Estimated by a model fitted to DFT

At the estimated r2SCAN+rVV10 level, Fd-3m HfMo2(110) on Fd-3m LaPt2(100) shows a work of separation of 3.67 J/m2.

At the estimated r2SCAN+rVV10 level, bcc Cr(100)/β-Mn-type Mo$_3$Al$_2$C(100) shows a work of separation of 4.38 J/m2.

At the estimated r2SCAN+rVV10 level, Pnnm Pd2B(110) on P42/mnm SnO2(110) (remark: this method failed a lab check: work of separation) shows a work of separation of 1.44 J/m2.

According to estimated r2SCAN+rVV10, R32 Ni3S2(10-11) on I41/amd BaCu2O2(001) (remark: this method failed a lab check: work of separation) has a work of separation of 1.5 J/m2.

At the estimated r2SCAN+rVV10 level, orthorhombic ScAlN$_2$(100) [wurtzite (11-20)]/rhombohedral BaNiF$_6$(11$\bar{2}$0) shows a work of separation of 2.72 J/m2.

According to estimated r2SCAN+rVV10, AuCu3-type TmIn$_3$(110)/fcc Al(110) has a work of separation of 1.62 J/m2.

According to estimated r2SCAN+rVV10, tetragonal Ta$_2$Ni(211)/rhombohedral PtTe(0001) has a work of separation of 2.29 J/m2.

At the estimated r2SCAN+rVV10 level, orthorhombic PtSi(011)/orthorhombic Ca$_3$SiO(110) (remark: this method failed a lab check: work of separation) shows a work of separation of 2.07 J/m2.

According to estimated r2SCAN+rVV10, β-Mn-type Mo$_3$Al$_2$C(100)/rhombohedral AlF$_3$(01$\bar{1}$2) (remark: this method failed a lab check: work of separation) has a work of separation of 1.03 J/m2.

According to estimated r2SCAN+rVV10, R32 Ni3S2(10-11) on P6/mmm YCu5(10-10) has a work of separation of 2.62 J/m2.

According to estimated r2SCAN+rVV10, fcc Pt(111)/bcc Cr(111) has a work of separation of 5.33 J/m2.

At the estimated r2SCAN+rVV10 level, I4/mmm ZrAl3(101) on Pm-3m SrTl(110) shows a work of separation of 1.79 J/m2.

At the estimated r2SCAN+rVV10 level, Pnma PdSi(101) on Pbca PdSe2(001) (remark: this method failed a lab check: work of separation) shows a work of separation of 0.91 J/m2.

At the estimated r2SCAN+rVV10 level, NaTl-type LiGa(111)/hexagonal Si$_3$N$_4$(0001) (remark: this method failed a lab check: work of separation) shows a work of separation of 2.42 J/m2.

At the estimated r2SCAN+rVV10 level, CsCl-type LiTl(100)/cubic SrS(100) (remark: this method failed a lab check: work of separation) shows a work of separation of 0.61 J/m2.

According to estimated r2SCAN+rVV10, bcc W(111)/trigonal MgBe$_2$N$_2$(0001) (remark: this method failed a lab check: work of separation) has a work of separation of 1.56 J/m2.

According to estimated r2SCAN+rVV10, fcc Au(111)/trigonal La$_2$O$_2$S(0001) (remark: this method failed a lab check: work of separation) has a work of separation of 0.81 J/m2.

At the estimated r2SCAN+rVV10 level, orthorhombic PtSi(100)/tetragonal HfO$_2$(101) (remark: this method failed a lab check: work of separation) shows a work of separation of 1.85 J/m2.

According to estimated r2SCAN+rVV10, cubic YPt$_3$(100)/cubic CsF(110) (remark: this method failed a lab check: work of separation) has a work of separation of 0.97 J/m2.

According to estimated r2SCAN+rVV10, rhombohedral Sb$_2$Te$_3$(0001)/monoclinic AlNbO$_4$(001) has a work of separation of 0.27 J/m2.

At the estimated r2SCAN+rVV10 level, Cu3Au(111) on B-ended NbB2(0001) (aluminium diboride structure) (remark: this method has passed no lab check, and failed one on pairs that react) shows a work of separation of 3.07 J/m2.

At the estimated r2SCAN+rVV10 level, a Ca(111) coating on Zr-terminated CaZrO$_3$(010) (remark: this method failed a lab check: a work of adhesion's change between two substrates) shows a work of separation of 1.38 J/m2.

At the estimated r2SCAN+rVV10 level, rhombohedral SrCN$_2$(01$\bar{1}$2)/CdSb-type ZnAs(010) shows a work of separation of 0.65 J/m2.

At the estimated r2SCAN+rVV10 level, cubic YH$_2$(111)/hexagonal NbB$_2$(10$\bar{1}$1) shows a work of separation of 2.01 J/m2.

According to estimated r2SCAN+rVV10, L21 Co$_2$FeAl(100)/hexagonal TaB$_2$(10$\bar{1}$1) has a work of separation of 4.38 J/m2.

At the estimated r2SCAN+rVV10 level, Td-WTe$_2$(001)/tetragonal MnO$_2$(100) (remark: this method failed a lab check: work of separation) shows a work of separation of 0.5 J/m2.

At the estimated r2SCAN+rVV10 level, P6/mmm ZrB2(10-11) on P42/mnm FeGa3(101) (remark: this method failed a lab check: work of separation) shows a work of separation of 3.6 J/m2.

According to estimated r2SCAN+rVV10, tetragonal Nb$_5$Se$_4$(100)/rhombohedral GaF$_3$(10$\bar{1}$4) (remark: this method failed a lab check: work of separation) has a work of separation of 1.13 J/m2.

According to estimated r2SCAN+rVV10, tetragonal Sr$_4$As$_2$O(101)/SiO$_2$(101) (I$\bar{4}$2d) has a work of separation of 2.64 J/m2.

According to estimated r2SCAN+rVV10, pyrochlore Bi$_2$Ru$_2$O$_7$(111)/trigonal ZrS$_2$(0001) (remark: this method failed a lab check: work of separation) has a work of separation of 0.85 J/m2.

According to estimated r2SCAN+rVV10, hexagonal Zr$_5$Al$_3$C(10$\bar{1}$0)/cubic ScAl$_3$(110) has a work of separation of 2.55 J/m2.

At the estimated r2SCAN+rVV10 level, bcc V(100)/hexagonal LiO(10$\bar{1}$2) (remark: this method failed a lab check: work of separation) shows a work of separation of 7.97 J/m2.